Learned estimates of DFT results for real and hypothetical materials

| Formula | Space group | Theory | ε_2^inter(1.25 eV) |
|---|---|---|---|
| Y4ZrAl12 | Im-3m | ML-r2SCAN | 32.0 |
| Rb3Y6Fe2Au12 | I4/mmm | ML-r2SCAN | 18.4 |
| Ag6Au12Sb | R-3 | ML-r2SCAN | 29.3 |
| NiCrRuGa | F-43m | ML-r2SCAN | 31.1 |
| Hf5Rh4Ag | P4/mmm | ML-r2SCAN | 19.3 |
| Ba2AuAl2 | C2/c | ML-r2SCAN | 20.8 |
| Ta3Ti4Ni2Sn | P2/m | ML-r²SCAN+rVV10 | 37.5 |
| Y6C2AsSe3 | C2/m | ML-r2SCAN | 0.310 |
| Ba8LaMnSi2NiAu5 | I-4m2 | ML-r2SCAN | 20.0 |
| ordered HfGa1.5Al0.5 | Cmmm | ML-r2SCAN | 28.5 |
| HfTa2Mg | P4mm | ML-r2SCAN | 33.8 |
| Pd4Sn3Al | R-3m | ML-r2SCAN | 21.3 |